This document contains no calculations or measurements, only machine-learned estimates of what each named method would give. Some random noise has been added.

The ML-DFT (r2SCAN) functional places the interface segregation energy (lowest-energy interface site minus semiconductor bulk site) for Al on a host lattice site located at the SiGe(110)/lithium (bcc) boundary (remark: an idealized interface) at about -0.81 eV.
The ML-DFT (r2SCAN) prediction for the bulk-to-interface segregation energy of a single vanadium interstitial at the plane of contact between amorphous La₀.₈Si₀.₂O₁.₆ and silicon(100) (remark: an idealized interface; a learned potential made the glass) is about -0.1 eV.
As for a single S atom replacing Si at the interface of silicon(100) with an overlayer of nickel antimonide (remark: an idealized interface), the best-site segregation energy (interface minus semiconductor interior) with ML-DFT (r2SCAN) comes out at about -1.8 eV.
The interfacial dopant segregation energy obtained with ML-DFT (r2SCAN) for a single N interstitial located at the SiGe(110)/gadolinium boundary (remark: an idealized interface) is -3.83 eV.
The value we adopt for the ML-DFT (r2SCAN) interfacial dopant segregation energy of the O interstitial in the interfacial region of IrGe/germanium(110) (remark: an idealized interface) is about -1.0 eV.
